Estimated by a model fitted to DFT

Formula, Theory, Remark, Result
Rb₂PtS₂ (013) [Immm] covered by La₂O₂S (0001) [P3̄m1], surrogate r2SCAN+rVV10, -, interface separation energy 0.7 J/m2
Tm (101̄0) [P6₃/mmc] covered by Mo (100) [Im3̄m], surrogate r2SCAN+rVV10, -, interface separation energy 3.5 J/m2
Fd-3m PrPt2(110) on Fm-3m Rb2O(110), surrogate r2SCAN+rVV10, this method failed a lab check: work of separation, interface separation energy 1.55 J/m2
GeO₂ (101) [P4₂/mnm] covered by Au₂O₃ (010) [Fdd2], surrogate r2SCAN+rVV10, -, interface separation energy 1.31 J/m2
Bi₂Se₃ (0001) [R3̄m] covered by LaPb₃ (100) [Pm3̄m], surrogate r2SCAN+rVV10, this method failed a lab check: work of separation, interface separation energy 0.92 J/m2
BaAgP (101̄0) [P6₃/mmc] covered by BaAu₂P₄ (001) [Fddd], surrogate r2SCAN+rVV10, -, interface separation energy 1.04 J/m2
Au(111) on LaInO3(001) (orthorhombic perovskite structure), surrogate r2SCAN+rVV10, this method failed a lab check: a work of adhesion's change between two substrates, work of interfacial separation per unit area 0.92 J/m2
BaMoO₃ (100) [Pm3̄m] covered by SrSn (111) [Cmcm], surrogate r2SCAN+rVV10, -, interface separation energy 1.67 J/m2
interface between Pd (001) and C54-structured TiSi₂ (001), surrogate r2SCAN+rVV10, "this method has passed no lab check, and failed one on pairs that react", work of interfacial separation per unit area 4.47 J/m2
Hf (101̄0) [P6₃/mmc] covered by Ru₅Si₃ (100) [Pbam], surrogate r2SCAN+rVV10, -, interface separation energy 5.26 J/m2
ThCu₂P₂ (0001) [P3̄m1] covered by CaF₂ (111) [Fm3̄m], surrogate r2SCAN+rVV10, -, interface separation energy 0.88 J/m2
PtP₂ (100) [Pa3̄] covered by WSi₂ (001) [I4/mmm], surrogate r2SCAN+rVV10, this method failed a lab check: work of separation, interface separation energy 2.42 J/m2